Al<sub>0.9</sub>Zr<sub>0.1</sub>O<sub>1.33</sub>N<sub>0.15</sub>/single-layer MoSe<sub>2</sub> by ML-r2SCAN with hybrid band edges (remark: a learned potential made the glass; this method failed a lab check) → conduction band discontinuity (barrier for electrons) 1.77 eV
Zr<sub>3</sub>N<sub>4</sub>/single-layer MoS<sub>2</sub> by ML-r2SCAN with hybrid band edges (remark: a learned potential made the glass; this method failed a lab check) → conduction band discontinuity (barrier for electrons) 0.96 eV
Al<sub>0.6</sub>B<sub>0.4</sub>O<sub>1.5</sub>/single-layer WSe<sub>2</sub> by ML-r2SCAN with hybrid band edges (remark: a learned potential made the glass; this method failed a lab check) → conduction band discontinuity (barrier for electrons) 1.81 eV
amorphous Y0.9Si0.1O1.55 on GaP by ML-r2SCAN with hybrid band edges (remark: a learned potential made the glass; this method failed a lab check) → conduction band discontinuity (barrier for electrons) 1.38 eV
Nb<sub>0.9</sub>Tm<sub>0.1</sub>O<sub>2.4</sub>/single-layer WS<sub>2</sub> by ML-r2SCAN with hybrid band edges (remark: a learned potential made the glass; this method failed a lab check; 4f levels left out) → conduction band discontinuity (barrier for electrons) 0.05 eV
Y<sub>0.8</sub>Sm<sub>0.2</sub>O<sub>1.5</sub>/GaN by ML-r2SCAN with hybrid band edges (remark: a learned potential made the glass; this method failed a lab check; 4f levels left out) → conduction band discontinuity (barrier for electrons) 1.32 eV
Ta<sub>0.9</sub>Al<sub>0.1</sub>O<sub>1.75</sub>N<sub>0.44</sub>/SiGe by ML-r2SCAN with hybrid band edges (remark: a learned potential made the glass; this method failed a lab check) → conduction band discontinuity (barrier for electrons) 0.69 eV
amorphous Ga0.6Al0.4O1.5 on 4H-SiC by ML-r2SCAN with hybrid band edges (remark: a learned potential made the glass; this method failed a lab check) → conduction band discontinuity (barrier for electrons) -0.46 eV
DyO<sub>1.09</sub>N<sub>0.27</sub>/GaN by ML-r2SCAN with hybrid band edges (remark: a learned potential made the glass; this method failed a lab check; 4f levels left out) → conduction band discontinuity (barrier for electrons) 0.98 eV
Al<sub>0.6</sub>Sr<sub>0.4</sub>O<sub>1.3</sub>/SiGe by ML-r2SCAN with hybrid band edges (remark: a learned potential made the glass; this method failed a lab check) → conduction band discontinuity (barrier for electrons) 2.09 eV
Al<sub>0.5</sub>Si<sub>0.5</sub>N<sub>1.17</sub>/Si by ML-r2SCAN with hybrid band edges (remark: a learned potential made the glass; this method failed a lab check) → conduction band discontinuity (barrier for electrons) 1.26 eV
amorphous Sc0.8In0.2O1.5 on Si by ML-r2SCAN with hybrid band edges (remark: a learned potential made the glass; this method failed a lab check) → conduction band discontinuity (barrier for electrons) 0.94 eV
amorphous BDyO3 on GaN by ML-r2SCAN with hybrid band edges (remark: a learned potential made the glass; this method failed a lab check; 4f levels left out) → conduction band discontinuity (barrier for electrons) 2.74 eV
amorphous Hf0.9Al0.1O1.95 on monolayer MoS2 by ML-r2SCAN with hybrid band edges (remark: a learned potential made the glass; this method failed a lab check) → conduction band discontinuity (barrier for electrons) 2.35 eV
amorphous Ta0.9Sm0.1O2.4 on GaN by ML-r2SCAN with hybrid band edges (remark: a learned potential made the glass; this method failed a lab check; 4f levels left out) → conduction band discontinuity (barrier for electrons) 1.34 eV
GeO<sub>2</sub>/InGaSb<sub>2</sub> by ML-r2SCAN with hybrid band edges (remark: a learned potential made the glass; this method failed a lab check) → conduction band discontinuity (barrier for electrons) 1.72 eV
Si<sub>0.6</sub>Ti<sub>0.4</sub>O<sub>2</sub>/Ge<sub>7</sub>Sn by ML-r2SCAN with hybrid band edges (remark: a learned potential made the glass; this method failed a lab check) → conduction band discontinuity (barrier for electrons) 2.56 eV
Al<sub>0.8</sub>Zr<sub>0.2</sub>O<sub>1.5</sub>/InAs by ML-r2SCAN with hybrid band edges (remark: a learned potential made the glass; this method failed a lab check) → conduction band discontinuity (barrier for electrons) 3.60 eV
Hf<sub>0.8</sub>In<sub>0.2</sub>O<sub>1.9</sub>/single-layer WS<sub>2</sub> by ML-r2SCAN with hybrid band edges (remark: a learned potential made the glass; this method failed a lab check) → conduction band discontinuity (barrier for electrons) 1.13 eV
amorphous ErN0.27O1.09 in contact with Si by ML-r2SCAN with hybrid band edges (remark: a learned potential made the glass; this method failed a lab check; 4f levels left out) → conduction band discontinuity (barrier for electrons) 1.25 eV
Al<sub>2</sub>Ti<sub>2</sub>O<sub>7</sub>/Si by ML-r2SCAN with hybrid band edges (remark: a learned potential made the glass; this method failed a lab check) → conduction band discontinuity (barrier for electrons) 0.43 eV
Tb<sub>0.8</sub>Mg<sub>0.2</sub>O<sub>1.4</sub>/3C-SiC by ML-r2SCAN with hybrid band edges (remark: a learned potential made the glass; this method failed a lab check; 4f levels left out) → conduction band discontinuity (barrier for electrons) 2.70 eV
amorphous Dy0.6Ta0.4O1.9 on monolayer WSe2 by ML-r2SCAN with hybrid band edges (remark: a learned potential made the glass; this method failed a lab check; 4f levels left out) → conduction band discontinuity (barrier for electrons) 1.80 eV
amorphous Ga0.7Ba0.3O1.16N0.13 on GaN by ML-r2SCAN with hybrid band edges (remark: a learned potential made the glass; this method failed a lab check) → conduction band discontinuity (barrier for electrons) 0.85 eV
Ga<sub>0.6</sub>Y<sub>0.4</sub>O<sub>1.5</sub>/GaSb by ML-r2SCAN with hybrid band edges (remark: a learned potential made the glass; this method failed a lab check) → conduction band discontinuity (barrier for electrons) 1.01 eV
Tm<sub>0.6</sub>Pr<sub>0.4</sub>O<sub>1.5</sub>/4H-SiC by ML-r2SCAN with hybrid band edges (remark: a learned potential made the glass; this method failed a lab check; 4f levels left out) → conduction band discontinuity (barrier for electrons) -0.05 eV
Lu<sub>0.7</sub>Si<sub>0.3</sub>O<sub>1.65</sub>/SiGe<sub>3</sub> by ML-r2SCAN with hybrid band edges (remark: a learned potential made the glass; this method failed a lab check) → conduction band discontinuity (barrier for electrons) 2.83 eV
Hf<sub>2</sub>Y<sub>2</sub>O<sub>7</sub>/Si by ML-r2SCAN with hybrid band edges (remark: a learned potential made the glass; this method failed a lab check) → conduction band discontinuity (barrier for electrons) 1.64 eV
Al<sub>0.9</sub>P<sub>0.1</sub>O<sub>1.5</sub>/GaN by ML-r2SCAN with hybrid band edges (remark: a learned potential made the glass; this method failed a lab check) → conduction band discontinuity (barrier for electrons) 2.96 eV
In<sub>0.6</sub>Y<sub>0.4</sub>O<sub>0.91</sub>N<sub>0.39</sub>/In<sub>2</sub>AsP by ML-r2SCAN with hybrid band edges (remark: a learned potential made the glass; this method failed a lab check) → conduction band discontinuity (barrier for electrons) 0.42 eV
Tm<sub>2</sub>O<sub>3</sub>/AlGaAs<sub>2</sub> by ML-r2SCAN with hybrid band edges (remark: a learned potential made the glass; this method failed a lab check; 4f levels left out) → conduction band discontinuity (barrier for electrons) 1.11 eV
Ca<sub>0.5</sub>Al<sub>0.5</sub>O<sub>1.07</sub>N<sub>0.12</sub>/4H-SiC by ML-r2SCAN with hybrid band edges (remark: a learned potential made the glass; this method failed a lab check) → conduction band discontinuity (barrier for electrons) 0.24 eV